Estimates, from a fitted model

For each compound: ML-estimated work function [eV]; ML-estimated thermal expansion coefficient [10⁻⁶/K]; ML-estimated melting point [kelvin]; ML-estimated modulus of rigidity [GPa]; ML-estimated Debye characteristic temperature [K]
rhodium boride (RhB) | 4.78, 8.5, 2014, 111, 517
Zn₀.₈₈Ge₁.₁₂N₂ | 5.34, 4.7, 1757, 106, 591
Bi6 Se11 Te1 | 5.36, 15.3, 923, 15.9, 158
F | 6.54, 44.1, 78.0, 3.52, 157
cesium platinum phosphide (CsPt₂P₂) | 1.95, 19.0, 1407, 22.0, 180
Dy2MgSi4Ti2 | 3.80, 10.8, 1880, 69, 437
palladium cobalt manganese oxide (PdCo₀.₄Mn₀.₆O₂) | 4.96, 6.7, 1574, 55, 384
Mg0.81Bi1.19N2 | 4.29, 10.0, 1157, 56, 305